Estimates for ideal, clean interfaces

estimated r2SCAN+rVV10 predicts that TiTe2(0001) on a NbP(001) substrate has a work per unit area to separate the interface into two free surfaces of 2.1 J/m².
estimated r2SCAN+rVV10 predicts that TaGe2(10-11) on a TeO2(100) substrate (remark: this method failed a lab check: work of separation) has a work per unit area to separate the interface into two free surfaces of 1 J/m².
estimated r2SCAN+rVV10 predicts that Pm-3m LuPd(110) on I4/mcm TiSb2(110) has a work per unit area to separate the interface into two free surfaces of 2.2 J/m².
estimated r2SCAN+rVV10 predicts that PdCoO2(0001) on a Sc2C(01-11) substrate has a work per unit area to separate the interface into two free surfaces of 5.4 J/m².